Q: What does ML-r²SCAN give for ordered Mg0.25Cd0.75S (space group Pma2, #28)?
A: The Debye temp. (from avg. phonon frequency) is 368 K.